Surrogate-model predictions for real and hypothetical materials (not calculations):

Calculations on BaSrYTaO$_{6}$ (P4$_{2}$/n) with ML-r2SCAN yield an average linear thermal expansivity at room temperature of 8 10⁻⁶/K.
Calculations on TaAsO$_{4}$ (I-4) with ML-r²SCAN, quasi-harmonic to first order yield an average linear CTE at room temperature (r2SCAN) of 9 10⁻⁶/K.
Calculations on MoNi$_{9}$In$_{2}$ (P4/mmm) with ML-r²SCAN, quasi-harmonic to first order yield an average linear CTE at room temperature (r2SCAN) of 11 10⁻⁶/K.
With ML-r²SCAN+rVV10, quasi-harmonic to first order, we obtain for Ni$_{3}$GaTe$_{2}$ (P6$_{3}$/mmc) an average linear CTE at room temperature (r2SCAN) of 14 10⁻⁶/K.
With ML-r²SCAN, quasi-harmonic to first order, we obtain for LiNdSn$_{2}$O$_{6}$ (Pmc2$_{1}$) an average linear CTE at room temperature (r2SCAN) of 9 10⁻⁶/K.
With ML-r2SCAN, we obtain for TlAsO$_{2}$ (Pca2$_{1}$) an average linear thermal expansivity at room temperature of 22 10⁻⁶/K.
Calculations on CaNb$_{2}$O$_{6}$ (calcium metaniobate) (P-31m) with ML-r²SCAN, quasi-harmonic to first order yield an average linear CTE at room temperature (r2SCAN) of 8 10⁻⁶/K.
With ML-r²SCAN, quasi-harmonic to first order, we obtain for LaGe3 (R-3m) an average linear CTE at room temperature (r2SCAN) of 18 10⁻⁶/K.
Calculations on LiCoAl$_{2}$ (Cmcm) with ML-r²SCAN, quasi-harmonic to first order yield an average linear CTE at room temperature (r2SCAN) of 15 10⁻⁶/K.
Calculations on P$_{2}$Pu$_{2}$O$_{9}$ (Cc) with ML-r2SCAN yield an average linear thermal expansivity at room temperature of 4 10⁻⁶/K.
Calculations on C$_{8}$H$_{32}$N$_{4}$O$_{16}$P$_{4}$ (P-1) with ML-r2SCAN yield an average linear thermal expansivity at room temperature of 21 10⁻⁶/K.
Calculations on HfAl$_{11}$P$_{7}$C$_{18}$ (P-1) with ML-r2SCAN yield an average linear thermal expansivity at room temperature of 4 10⁻⁶/K.
Calculations on LaMgIn (P-62m) with ML-r²SCAN, quasi-harmonic to first order yield an average linear CTE at room temperature (r2SCAN) of 14 10⁻⁶/K.
Calculations on ZrTi$_{3}$N$_{4}$ (Pm-3m) with ML-r²SCAN, quasi-harmonic to first order yield an average linear CTE at room temperature (r2SCAN) of 8 10⁻⁶/K.
With ML-r²SCAN, quasi-harmonic to first order, we obtain for Ti$_{2}$Ge (I4/mcm) an average linear CTE at room temperature (r2SCAN) of 9 10⁻⁶/K.
With ML-r2SCAN, we obtain for FeSnBiAu (Amm2) an average linear thermal expansivity at room temperature of 17 10⁻⁶/K.